According to ML-r²SCAN+rVV10, Tl(0001)/MoO2(−101) (remark: this method failed a lab check) has an adhesion work (no more than twice the surface energy of the metal) of 0.62 J/m2.
According to ML-r²SCAN+rVV10, Re(0001)/LaOBr(001) (remark: this method failed a lab check) has an adhesion work (no more than twice the surface energy of the metal) of 0.53 J/m2.
According to ML-r²SCAN+rVV10, Pd(001)/4H-type SiC(10−10) (remark: this method failed a lab check) has an adhesion work (no more than twice the surface energy of the metal) of 3.72 J/m2.
According to ML-r²SCAN+rVV10, Ga(010)/baddeleyite-type HfO2(−111) (remark: this method failed a lab check) has an adhesion work (no more than twice the surface energy of the metal) of 0.88 J/m2.
According to ML-r²SCAN+rVV10, In(101) on YOF(0001) (rhombohedral oxyfluoride structure) (remark: this method failed a lab check) has an adhesion work (no more than twice the surface energy of the metal) of 0.320 J/m2.
According to ML-r²SCAN+rVV10, NiAl(110)/YVO4(100) (remark: this method failed a lab check) has an adhesion work (no more than twice the surface energy of the metal) of 0.75 J/m2.
At the ML-r²SCAN+rVV10 level, RuAl(110)/TaN-terminated tungsten carbide-type TaN(10−11) (remark: this method failed a lab check) shows an adhesion work (no more than twice the surface energy of the metal) of 3.71 J/m2.
At the ML-r²SCAN+rVV10 level, Mo(110)/VB(111) (remark: this method failed a lab check) shows an adhesion work (no more than twice the surface energy of the metal) of 5.5 J/m2.
At the ML-r²SCAN+rVV10 level, Au(001)/YTaO4(−111) (remark: this method failed a lab check) shows an adhesion work (no more than twice the surface energy of the metal) of 0.63 J/m2.
At the ML-r²SCAN+rVV10 level, Cd(0001)/Mg2SiO4(100) (remark: this method failed a lab check) shows an adhesion work (no more than twice the surface energy of the metal) of 0.66 J/m2.
At the ML-r²SCAN+rVV10 level, K(110)/rutile-type SiO2(110) (remark: this method failed a lab check) shows an adhesion work (no more than twice the surface energy of the metal) of 0.284 J/m2.
According to ML-r²SCAN+rVV10, Ag(111)/V-terminated V3Si(111) (remark: this method failed a lab check) has an adhesion work (no more than twice the surface energy of the metal) of 2.47 J/m2.
At the ML-r²SCAN+rVV10 level, CuPd(110)/ZnAl2O4(001) (remark: this method failed a lab check) shows an adhesion work (no more than twice the surface energy of the metal) of 1.08 J/m2.
According to ML-r²SCAN+rVV10, Cu3Au(111)/GaN(10−10) (remark: this method failed a lab check) has an adhesion work (no more than twice the surface energy of the metal) of 1.80 J/m2.
According to ML-r²SCAN+rVV10, Be(0001)/MoB(112) (remark: this method failed a lab check) has an adhesion work (no more than twice the surface energy of the metal) of 3.63 J/m2.
At the ML-r²SCAN+rVV10 level, K(110)/YF3(010) (remark: this method failed a lab check) shows an adhesion work (no more than twice the surface energy of the metal) of 0.201 J/m2.
According to ML-r²SCAN+rVV10, Al3Sc(111)/layered boron nitride-type BN(0001) (remark: this method failed a lab check) has an adhesion work (no more than twice the surface energy of the metal) of 0.315 J/m2.
At the ML-r²SCAN+rVV10 level, Bi(0001)/B-terminated Ta2B(001) (remark: this method failed a lab check) shows an adhesion work (no more than twice the surface energy of the metal) of 0.62 J/m2.
According to ML-r²SCAN+rVV10, Ru(0001) on Pd2Si(11−21) (Fe2P structure) (remark: this method failed a lab check) has an adhesion work (no more than twice the surface energy of the metal) of 4.11 J/m2.
According to ML-r²SCAN+rVV10, Ba(110)/ZnTiO3(0001) (remark: this method failed a lab check) has an adhesion work (no more than twice the surface energy of the metal) of 0.85 J/m2.
At the ML-r²SCAN+rVV10 level, Na(110)/LaOCl(001) (remark: this method failed a lab check) shows an adhesion work (no more than twice the surface energy of the metal) of 0.266 J/m2.
At the ML-r²SCAN+rVV10 level, Ti(0001)/MgTiO3(10−14) (remark: this method failed a lab check) shows an adhesion work (no more than twice the surface energy of the metal) of 2.63 J/m2.
According to ML-r²SCAN+rVV10, Rh(001)/OsB2(110) (remark: this method failed a lab check) has an adhesion work (no more than twice the surface energy of the metal) of 5.0 J/m2.
At the ML-r²SCAN+rVV10 level, Cd(0001)/TaC(110) (remark: this method failed a lab check) shows an adhesion work (no more than twice the surface energy of the metal) of 0.92 J/m2.